Estimates for ideal, clean interfaces

| compound | theory | remark | separation work [J/m²] |
|---|---|---|---|
| hexagonal ThNi2 (0001) on monoclinic Nb2Se3 (10-1) | surrogate r2SCAN+rVV10 | - | 1.9 |
| Pm-3m NdB6(111) on P63/mmc Tc(0001) | surrogate r2SCAN+rVV10 | - | 3.1 |
| hexagonal Er (10-10) on rhombohedral CdCN2 (01-12) | surrogate r2SCAN+rVV10 | this method failed a lab check: work of separation | 2.5 |
| orthorhombic Ni3B (010) on orthorhombic NiSi (011) | surrogate r2SCAN+rVV10 | - | 4.3 |